Surrogate-model predictions

formula	functional	remark	result
TiSi2(001) [Cmcm] covered by ErMg(100)	ML-estimated r2SCAN+rVV10	-	work of interfacial separation 2.8 J/m²
SrGeO3(10-1) covered by V3Sn(100)	ML-estimated r2SCAN+rVV10	this method failed a lab check: work of separation	work of interfacial separation 1.5 J/m²
YTaO4(001) covered by IrGe(001)	ML-estimated r2SCAN+rVV10	this method failed a lab check: work of separation	work of interfacial separation 1 J/m²
Er(0001) covered by TiGa3(001)	ML-estimated r2SCAN+rVV10	-	work of interfacial separation 3.2 J/m²
NbRh3(100) covered by NbAs2(20-1)	ML-estimated r2SCAN+rVV10	-	work of interfacial separation 3.6 J/m²
Ag2ZnSnS4(001) covered by Rh(100)	ML-estimated r2SCAN+rVV10	this method failed a lab check: work of separation	work of interfacial separation 2.1 J/m²
Ba2HfS4(001) covered by Nb3Ge(110)	ML-estimated r2SCAN+rVV10	this method failed a lab check: work of separation	work of interfacial separation 1.4 J/m²
SrCuAs(10-12) covered by cubic GeTe(111)	ML-estimated r2SCAN+rVV10	-	work of interfacial separation 0.9 J/m²
Pt(111) on TaSi2(11−21) (C40 structure)	ML-estimated r2SCAN+rVV10	this method has passed no lab check, and failed one on pairs that react	work of separation (WoS) 4.8 J/m²
CuAu(101) on YSi(010) (CrB structure)	ML-estimated r2SCAN+rVV10	this method has passed no lab check, and failed one on pairs that react	work of separation (WoS) 2.3 J/m²
C2/c YNbO4(010) on Fddd Ag2SO4(111)	ML-estimated r2SCAN+rVV10	-	work of interfacial separation 0.6 J/m²
SrCl2(110) covered by HfRu(100)	ML-estimated r2SCAN+rVV10	this method failed a lab check: work of separation	work of interfacial separation 0.9 J/m²